Properties predicted by machine learning for real and hypothetical materials:

ML-r²SCAN run on La2CaSnC (space group P4/mmm) finished: wavelength of the reflectance dip = 557 nm
ML-r²SCAN run on Cu2AuInS4 (space group I-42m) finished: wavelength of the reflectance dip = 614 nm